According to ML-r²SCAN with HSE06 band edges, interstitial Si in ZnSiO3 in R3c (remark: further charges may be stable) has a trap level Et − Ev (+1/0) of 4.8 eV.

According to ML-DFT-r2SCAN, the (02-21) facet of Mg-Ir-Pd compound Mg4IrPd2 in R-3m has a surface energy γ of 1.2 J/m2.

At the ML-DFT-r2SCAN level, KSi8As3 in C2/m shows an effective mass of holes of 0.5 mₑ.

According to ML-DFT-HSE06, BaNdSr2O5 (barium neodymium strontium oxide) in P4/mmm (remark: 4f levels left out) has a predicted energy gap of 0.0 eV.

At the ML-r²SCAN+rVV10 level, amorphous 72SiO2–28TiO2 (mol%) (remark: a learned potential made the glass) shows a formation energy of -3.0 eV atom⁻¹.

At the ML-DFT-r2SCAN level, Pd with H in solid solution (600 K) shows a Gibbs free energy of grain boundary segregation of -0.1 eV.

According to ML-HSE06 on a learned potential's paths, S migration by the interstitial mechanism in Mg4Te3S in R3m (path: the easiest) has a diffusion barrier of 0.6 eV.

At the ML-r²SCAN+rVV10 level, amorphous Si0.84Mg0.16O1.038N0.535 (remark: a learned potential made the glass) shows a formation energy of -2.2 eV atom⁻¹.

According to ML-DFT-r2SCAN, the (010) facet of CsPt2Rh2O8 (cesium platinum rhodium oxide) in P2_1/m has a vacuum work function of 3.1 eV.

At the ML-r²SCAN with HSE06 band edges level, a Mo2N/GaN(0001) stack (remark: this method failed a lab check) shows an n-type SBH of 1.0 eV.

According to ML-DFT-r2SCAN, Mo3Y on a HfO2 substrate (remark: a learned potential made the glass; this method failed a lab check) has an effective workfunction Φ_eff of 3.4 eV.

At the ML-r²SCAN+rVV10 level, monolayer WS2 on Cr(110) shows a work of adhesion W_adh for rigid separation of 1.7 J/m2.